# Approximate values from a learned model for materials that may not exist

Calculations on C28H28CuN2O8 in P-3, trigonal with ML-r2SCAN yield a mean linear thermal expansion at 300 K of 19.8 ppm/K.

With ML-r2SCAN, we obtain for a (210) slab of SnPd2Y in Fm-3m, cubic a work function of 3.55 eV.